Estimates, from a fitted model

compound | ML-estimated hardness [gigapascals]
FeNi2 = 1.45
ZnAs2O5 = 4.24
AuCuCoPdPt = 2.86
Cs3S2 = 0.61
Mg2.98Y0.02Sb1.5Bi0.5 = 0.61
Ta0.87V0.13C = 35.3
InH7C3O2 = 1.55
RuSn = 6.2
Mn2.66Rh3.75Fe1.25P2 = 5.7
Ba0.96Sr0.04Pb3 = 0.97
Hf2GeSn = 4.44
Se2Fe14Ge (space group P42/mnm) = 4.79
Ce0.02Ca0.98Co3B = 7.3
La2Ta3 = 2.74
FeAlNiPd = 2.88
AuV2 = 4.20
Al2FeS4 = 3.76
AlC2 = 9.6
Fe1.2Mn1.8Ge = 5.1
FeNiPt = 2.11
Ba2NaAg3Te5 = 1.03
Si3Cu2 = 7.9
Hf4TaGe3 = 7.4
NaMg2SbS4 = 1.91